Within ML-HSE, the N self-interstitial (Nᵢ) in chalcopyrite BeGeN₂ (remark: further charges may be stable) is found to have a (1+/0) thermodynamic transition level above the valence band edge of 2.07 eV.

Within ML-r2SCAN with HSE06 band edges, a NbRh₃/4H-SiC(000-1) Schottky junction (remark: this method failed a lab check) is found to have an electron Schottky barrier of 1.18 eV.